Rough figures, taken from calculations and perturbed at random

compound & space group & case & method & remark & result \\
\hline
diamond & - & 1NN complex of the Ge_C substitutional defect with B substituting for C & approximate HSE06 & - & binding energy (positive if they attract) (B_C(-1) + Ge_C(0) + 2 h⁺ → B_C–Ge_C(+1)) 0.66 eV \\
wurtzite GaN & - & Al on Ga's site next to P on N's site & approximate HSE06 & - & complex binding energy with E_F at the conduction band's bottom -0.12 eV \\
C-type Y2O3 & - & F-on-O substitution immediately neighbouring the Si_Y substitutional defect & approximate HSE06 & - & binding energy with the Fermi level at mid-gap 0.49 eV \\
SiGe, ordered as zinc blende (the real alloy is random) & - & Ga_Si substitutional defect directly beside one C atom in place of a host Si atom & approximate HSE06 & C_Si–Ga_Si(-1) can rearrange into a lower defect; C_Si(0) can rearrange into a lower defect & binding energy (positive if they attract) (Fermi level at the conduction band's bottom) 0.04 eV \\
alpha-quartz SiO2 & P3221 & nearest-neighbor pair of a vacant O site and F at an O site & approximate HSE06 & F_O–v_O(+3) may not be converged & binding energy (positive if they attract) (F_O(+1) + v_O(+2) → F_O–v_O(+3)) -0.82 eV \\
monoclinic HfO2 & - & W at a site normally held by Hf and a single Ca atom replacing Hf on neighbouring sites & approximate HSE06 & the host may rearrange around Ca_Hf–W_Hf(+3); the host may rearrange around Ca_Hf(0) & energy lowering upon pairing, Ca_Hf(0) + W_Hf(+2) + h⁺ → Ca_Hf–W_Hf(+3) 0.27 eV \\
bixbyite In2O3 & - & first-neighbour pair formed by one Ge atom in place of a host In atom and one Sn atom in place of a host In atom & approximate HSE06 & - & energy released by the reaction Ge_In(+1) + Sn_In(+1) → Ge_In–Sn_In(+2) -0.51 eV \\
wurtzite ZnO & P63mc & V_Zn defect and the S-on-O substitution on neighbouring sites & approximate HSE06 & S_O–v_Zn can rearrange into a lower defect & binding energy for S_O(0) + v_Zn(+1) → S_O–v_Zn(+1) 2.2 eV \\